# Estimates from a network trained on simulations for real and hypothetical materials

Q: What does ML-r2SCAN give for Zn7Ga5BPt3Rh6 (P4/mmm)?
A: The shear modulus G is 65 GPa.